Output of a DFT surrogate for known or invented materials (not first-principles results):

At the ML-r2SCAN+rVV10 with HSE06 band edges level, P42/nmc ZrO2(101) grown on R-3m CaGa2As2(11-20) shows a valence band offset ΔEv (positive if lower in CaGa2As2) of -4.95 eV. At the ML-r2SCAN+rVV10 with HSE06 band edges level, Fm-3m SrF2(110) on I-42d CaGeN2(001), fit 2 shows a valence band offset ΔEv (positive if lower in CaGeN2) of -4.53 eV. According to ML-r2SCAN with HSE06 band edges, a niobium substitutional on zirconium in Zr2WO4(TeO4)2 [#60] (remark: further charges may be stable) has an acceptor level (1-/0) above Ev of 3.68 eV. At the ML-r2SCAN+U level, HfPtO4 [#65] shows an average electron effective mass of 0.58 m0.